Estimated by a model fitted to DFT

- HfO2 in Pca21, I on O's site next to Lu on Hf's site: ML-predicted HSE06 hybrid DFT binding energy (positive if they attract) (I_O(+1) + Lu_Hf(-1) → I_O–Lu_Hf(0)) 0.42 eV
- 4H-SiC, nearest-neighbor B(C)–Li(Si) pair: ML-estimated HSE06 hybrid DFT binding energy (positive if they attract) (Fermi level at the valence band's top) 2.28 eV
- wurtzite GaN, nearest-neighbor S(N)–C(i) pair: ML-predicted HSE06 hybrid DFT binding energy (positive if they attract) (between neutral defects) 0.81 eV
- baddeleyite (ZrO2), nearest-neighbor W(Zr)–Be(i) pair: estimated HSE06 hybrid DFT binding energy (positive if they attract) (W_Zr(-1) + Be_i(0) → W_Zr–Be_i(-1)) 0.64 eV
- α-Al2O3 in R-3c, nearest-neighbor Be(Al)–Sr(Al) pair: ML-HSE06 hybrid DFT binding energy (positive if they attract) (Be_Al(-1) + Sr_Al(-1) → Be_Al–Sr_Al(-2)) -0.09 eV